Estimates for ideal, clean interfaces

- I4/mmm Dy2O2Te(101) on R-3m RbLaO2(0001): ML-estimated r2SCAN+rVV10 interface separation energy 0.64 J m-2
- Im-3m Cs(111) on I41/amd ThCl4(100): ML-estimated r2SCAN+rVV10 (remark: this method failed a lab check: work of separation) interface separation energy 0.81 J m-2
- Fd-3m TiW(100) [bcc (100)] on Fd-3m LaNi2(111): ML-estimated r2SCAN+rVV10 interface separation energy 2.97 J m-2
- La(111)/NbSi2(0001): ML-estimated r2SCAN+rVV10 (remark: this method has passed no lab check, and failed one on pairs that react) work of interfacial separation per unit area 2.87 J m-2
- cubic V3Ge(110) on a fcc Rh(111) substrate: ML-estimated r2SCAN+rVV10 interface separation energy 5.79 J m-2
- tetragonal TaMoN(001) on a pyrochlore Gd2Ti2O7(100) substrate: ML-estimated r2SCAN+rVV10 (remark: this method failed a lab check: work of separation) interface separation energy 1.6 J m-2
- Fm-3m DyH2(111) on Pnma GeS(100): ML-estimated r2SCAN+rVV10 (remark: this method failed a lab check: work of separation) interface separation energy 0.98 J m-2
- Pbcn Mo2C(101) on Pnma PtSi(100): ML-estimated r2SCAN+rVV10 interface separation energy 3.81 J m-2
- δ-Ni2Si(001) on a B2 YAg(110) substrate: ML-estimated r2SCAN+rVV10 interface separation energy 3.91 J m-2
- CsCl-type NdCd(110) on a β-Ag2MoO4(110) substrate: ML-estimated r2SCAN+rVV10 (remark: this method failed a lab check: work of separation) interface separation energy 2.81 J m-2
- PbFCl-type NdOCl(001) on a rock-salt LiF(100) substrate: ML-estimated r2SCAN+rVV10 interface separation energy 0.24 J m-2
- P21/m NbSe3(001) on Fm-3m Pb(110): ML-estimated r2SCAN+rVV10 interface separation energy 0.7 J m-2
- cubic Cs2GeF6(111) on an enargite Cu3AsS4(010) substrate: ML-estimated r2SCAN+rVV10 interface separation energy 0.17 J m-2
- P4/mbm Ta3B2(110) on I4/mmm Gd2BiO2(103): ML-estimated r2SCAN+rVV10 interface separation energy 2.69 J m-2
- P63mc MoN(10-11) on Cmcm ScSi(010): ML-estimated r2SCAN+rVV10 interface separation energy 2.68 J m-2
- Pm-3n V3Si(100) on P21/c Ag2SiS3(001): ML-estimated r2SCAN+rVV10 (remark: this method failed a lab check: work of separation) interface separation energy 2.37 J m-2
- rock-salt MgO(100) on a tetragonal ThOSe(001) substrate: ML-estimated r2SCAN+rVV10 interface separation energy 0.42 J m-2
- cubic SrMg(110) on a CsCl-type TmTl(110) substrate: ML-estimated r2SCAN+rVV10 interface separation energy 1.43 J m-2
- B20 PdGa(100) on a rock-salt KF(100) substrate: ML-estimated r2SCAN+rVV10 (remark: this method failed a lab check: work of separation) interface separation energy 0.39 J m-2
- Fd-3m LuIr2(100) on Pnma Ru2Si(001): ML-estimated r2SCAN+rVV10 interface separation energy 4.07 J m-2
- C15 MgCu2(100) on an orthorhombic Nb2C(100) substrate: ML-estimated r2SCAN+rVV10 interface separation energy 3.39 J m-2
- tetragonal Co2B(110) on a fcc Au(100) substrate: ML-estimated r2SCAN+rVV10 interface separation energy 3.46 J m-2
- antifluorite K2S(110) on a chalcopyrite CuInTe2(110) substrate: ML-estimated r2SCAN+rVV10 interface separation energy 0.58 J m-2
- hexagonal TaB2(10-12) on a CsCl-type NdZn(110) substrate: ML-estimated r2SCAN+rVV10 interface separation energy 3.19 J m-2
- cubic Ba3SnO(100) on a cubic KNiF3(100) substrate: ML-estimated r2SCAN+rVV10 (remark: this method failed a lab check: work of separation) interface separation energy 1.69 J m-2
- MoSi2-type TaNi2(001) on a cubic GaN(100) substrate: ML-estimated r2SCAN+rVV10 (remark: this method failed a lab check: work of separation) interface separation energy 5.74 J m-2
- orthorhombic MoP2(010) on a rhombohedral CaMgC2O6(10-14) substrate: ML-estimated r2SCAN+rVV10 (remark: this method failed a lab check: work of separation) interface separation energy 0.32 J m-2
- rhombohedral Pt3Te4(0001) on a CsCl-type TmTl(110) substrate: ML-estimated r2SCAN+rVV10 interface separation energy 1.54 J m-2
- bcc Na(100) on an orthorhombic CaNb2O4(100) substrate: ML-estimated r2SCAN+rVV10 (remark: this method failed a lab check: work of separation) interface separation energy 0.71 J m-2
- WC-type MoP(10-10) on an orthorhombic HfSi2(010) substrate: ML-estimated r2SCAN+rVV10 interface separation energy 3.42 J m-2
- cubic V3Sn(100) on an α-GaGeTe(0001) substrate: ML-estimated r2SCAN+rVV10 (remark: this method failed a lab check: work of separation) interface separation energy 1.33 J m-2
- tetragonal TaP(101) on a pyrite-type PtAs2(110) substrate: ML-estimated r2SCAN+rVV10 (remark: this method failed a lab check: work of separation) interface separation energy 2.75 J m-2